ML estimates for real and hypothetical materials.

[ML-DFT (r2SCAN)] monoclinic Ga₂KNaO₁₂Ti₄ (P2₁/m): ion-clamped dielectric constant = 3.81